Surrogate-model predictions

Formula; Functional; Remark; Interface separation energy [J m-2]
Ti5Te4(100) (I4/m)/AlGa3N4(010) (Cm) [wurtzite (11-20)]; ML-r²SCAN+rVV10; this method failed a lab check: work of separation; 0.5